According to ML-DFT (r2SCAN), AlCu$_{3}$O$_{2}$(SO$_{3}$)$_{2}$Cl (Pmmn, orthorhombic) has a conduction-band effective mass of 5.0 mₑ. At the ML-r2SCAN+rVV10 level, K$_{3}$NaU$_{2}$S$_{8}$ (Pbam, orthorhombic) shows a conduction-band effective mass of 7.8 mₑ. According to ML-r2SCAN+U, LuIn$_{2}$BF$_{12}$ (Pnma, orthorhombic) has a conduction-band effective mass of 0.66 mₑ. At the ML-DFT (r2SCAN) level, Ga$_{9}$Cu$_{2}$AgAs$_{6}$Se$_{6}$ (P1, triclinic) shows a conduction-band effective mass of 0.070 mₑ.